rhombohedral Pd3Te2Se6 (R-3, rhombohedral) | ML-r²SCAN | G-modulus 18 GPa
orthorhombic Cs2MnP2Br7Cl5 (Pmn21, orthorhombic) | ML-HSE | estimated band gap E_g 3.0 eV